Calculated results with some random noise added

* α-beryllium oxide, missing O atom neighboring an interstitial H atom (v_O–H_i): approximate hybrid DFT (HSE06) pairing energy for neutral pair from neutral constituents (positive = bound) 2.6 eV
* α-alumina, Cl dopant on an O site neighboring a native O interstitial (Cl_O–O_i): approximate hybrid DFT (HSE06) (remark: Cl_O–O_i(+5) can rearrange into a lower defect; Cl_O–O_i(+5) has rearranged away from the named sites; Cl_O–O_i(+5) may not be converged; the host may rearrange around O_i(+2)) pairing energy for Cl_O (q = +1) + O_i (q = +2) + 2 h⁺ -> (Cl_O–O_i) (q = +5) (positive = bound) 0.19 eV
* monoclinic HfO2 (space group P21/c), In on Hf's site next to Sr on Hf's site: approximate hybrid DFT (HSE06) (remark: the host may rearrange around In_Hf–Sr_Hf(0); the host may rearrange around In_Hf–Sr_Hf(-1)) charge-state transition level (0/1−) referenced to the VBM 0.73 eV
* zinc-blende GaP (space group F-43m), Si on Ga's site next to a vacancy of P: approximate hybrid DFT (HSE06) (remark: Si_Ga–v_P can rearrange into a lower defect; v_P can rearrange into a lower defect) pairing energy for Si_Ga (q = +1) + v_P (q = -1) -> (Si_Ga–v_P) (q = 0) (positive = bound) 0.22 eV
* B4 zinc oxide, Cu dopant on a Zn site neighboring a N dopant on an O site (Cu_Zn–N_O): approximate hybrid DFT (HSE06) (remark: the host may rearrange around N_O(+3)) pairing energy for Cu_Zn (q = 0) + N_O (q = +3) -> (Cu_Zn–N_O) (q = +3) (positive = bound) 1.44 eV
* bixbyite yttrium oxide (space group Ia-3, cubic), interstitial Mn diffusion, doubly positive, unpaired electrons: 5: approximate DFT (r2SCAN) E_mig for 3D diffusion 0.65 eV
* anatase titanium dioxide, Nb dopant on a Ti site neighboring a missing Ti atom (Nb_Ti–v_Ti): approximate hybrid DFT (HSE06) pairing energy for Nb_Ti (q = +1) + v_Ti (q = -4) -> (Nb_Ti–v_Ti) (q = -3) (positive = bound) 0.63 eV
* monoclinic zirconia, Cl dopant on an O site neighboring a missing O atom (Cl_O–v_O): approximate hybrid DFT (HSE06) pairing energy for Cl_O (q = 0) + v_O (q = 0) -> (Cl_O–v_O) (q = 0) (positive = bound) 0.42 eV